# Predictions of a model fitted to DFT for real and hypothetical materials

ML-r2SCAN run on FeMoSn6(102) surface (space group P4/mmm) finished: surface formation energy = 0.71 J/m²
ML-r2SCAN+U run on MnSbO4(11-2) surface (space group Cm) finished: surface formation energy = 0.96 J/m²
ML-r2SCAN run on Sc2Cu3Ni10N5(100) surface (space group Pm-3m) finished: surface formation energy = 1.60 J/m²
ML-r2SCAN run on CaGe2RuO7(110) surface (space group C2/c) finished: surface formation energy = 1.04 J/m²